Rough figures, taken from calculations and perturbed at random

When a Zr-on-Hf substitution paired with an O vacancy in ferroelectric orthorhombic hafnium(IV) oxide is calculated with approximate HSE, the binding energy (positive if they attract) (Zr_Hf(0) + v_O(-1) → Zr_Hf–v_O(-1)) is 0.33 eV.

We ran approximate HSE on an Al-on-Ga substitution paired with a N-on-O substitution in monoclinic gallium sesquioxide (remark: Al_Ga–N_O(+5) may not be converged; the host may rearrange around Al_Ga–N_O(+5)) and found that its binding energy (positive if they attract) (Al_Ga(0) + N_O(+4) + h⁺ → Al_Ga–N_O(+5)) is 0.49 eV.

When a Ga-on-Zr substitution paired with an O vacancy in monoclinic zirconium(IV) oxide is calculated with approximate HSE (remark: the host may rearrange around Ga_Zr(+2)), the binding energy (positive if they attract) (Fermi level at the host's own trapped hole's level) is 0.45 eV.

When a P-on-N substitution paired with a F interstitial defect in gallium mononitride is calculated with approximate HSE (remark: F_i can rearrange into a lower defect), the binding energy (positive if they attract) (P_N(+1) + F_i(+1) + h⁺ → P_N–F_i(+3)) is 3.33 eV.

When a B-on-Al substitution paired with a Li-on-Al substitution in aluminium nitride is calculated with approximate HSE, the transition level above valence band (0/-1) is 0.98 eV.

When a Zr vacancy paired with a H interstitial defect in ordered Hf0.5Zr0.5O2 in Pc (ordered alloy) is calculated with approximate HSE (remark: the host may rearrange around v_Zr–H_i(+1); v_Zr(0) can rearrange into a lower defect; the host may rearrange around v_Zr(0); v_Zr can rearrange into a lower defect), the binding energy (positive if they attract) (v_Zr(0) + H_i(+1) → v_Zr–H_i(+1)) is 1.52 eV.

When a B-on-Si substitution paired with a Na interstitial defect in quartz (silicon(IV) oxide) in P3221 is calculated with approximate HSE, the transition level above valence band (+1/0) is 1.67 eV.

When interstitial K (K_i) diffusion in 4H-carborundum in P63mc (singly positive) is calculated with approximate r²SCAN (remark: r2SCAN's barrier changed by -0.42 eV from the smaller supercell to the larger, so it may not be converged in the cell's size; At the highest saddle the closed shell isn't the lowest electronic state), the migration barrier (within the (0 0 1) plane) is 1.53 eV.